Estimated by a model fitted to DFT

At the surrogate r²SCAN+rVV10 level, tetragonal MgF$_{2}$(100)/cubic Rb$_{2}$S(110) shows a work of separation W$_{sep}$ of 0.54 J/m^2.